# Learned estimates of DFT results for real and hypothetical materials (not simulated directly)

[ML-r²SCAN+rVV10] Cd(0001)/fluorite-type CdF2(110) interface (remark: this method failed a lab check): ideal work of separation = 0.83 J/m²
[an ML model of the study of a defect (r²SCAN, against HSE06's band edges, with one trapped carrier's self-interaction removed)] cubic O7 Sc2 Si2 [#227], Na in an interstitial position (Na_i) (remark: further charges may be stable): defect formation energy E_f (EF at midgap, most favorable chemical potentials) = 4.26 eV
[ML-r²SCAN+rVV10] hexagonal La(0001) on a MgCu2(111) substrate (remark: this method failed a lab check): ideal work of separation = 2.67 J/m²
[ML-r²SCAN] ZrMoGa3 [Pmma]: E_form = -0.40 eV atom⁻¹
[ML-HSE06 with spin–orbit coupling] In0.6875Al0.0625Ga0.25P/In0.3125Al0.25Ga0.4375P interface, pseudomorphic on GaAs(001) (remark: this method failed a lab check): conduction band lineup (In0.3125Al0.25Ga0.4375P measured from In0.6875Al0.0625Ga0.25P) = 0.17 eV
[ML-r²SCAN] triclinic Ag2 Bi2 Li4 Mg3 P12 [#1]: bulk modulus B = 44.3 GPa
[ML-r²SCAN] tetragonal ordered Ta0.25Nb0.75Ru [#123]: plasma energy ħω_p = 5.07 eV
[ML-r²SCAN+U] KNi2AlO6 [P63/m], at 300 K: lattice thermal conductivity without isotope scattering = 29.0 W m⁻¹ K⁻¹
[ML-r²SCAN] orthorhombic intermetallic ScTcGa [#74], (011) slab: E_vac − EF = 3.43 eV
[ML-r²SCAN] cubic intermetallic SrY12Ni6 [#204]: plasma energy ħω_p = 1.54 eV
[ML-r²SCAN] AuTl–SiO2 interface (remark: a learned potential made the glass; this method failed a lab check): effective metal work function = 3.75 eV
[ML-r²SCAN] orthorhombic magnesium nickel hydride (MgNi2H3) [#64]: rigidity modulus = 59 GPa